About these data: all values are estimated by a machine-learned model of the named method and are neither calculated nor measured. Some random noise has been added.

Within the surrogate r2SCAN approximation, the energy of segregation (dopant at the optimal interface site minus dopant in the semiconductor) for the Tl/Ge(100) interface with the Mo interstitial (remark: an idealized interface) takes the value -1.30 eV.
With exchange and correlation described by surrogate HSE06, the binding energy (positive if they attract) (between neutral defects) for interstitial Au next to interstitial Ni in diamond cubic Si (Fd-3m) is 0.66 eV.
Using surrogate HSE06, we find that the binding energy (positive if they attract) (between neutral defects) for the complex formed by W replacing Si and Cd replacing Ge in zinc blende SiGe (#216, ordered alloy) is 0.02 eV.
For the (Y_Si + P_Si) complex in silicon (Si), the E_bind (neutral pair from neutral constituents, energy cost of separating the pair) at the surrogate HSE06 level of theory is 2.32 eV.
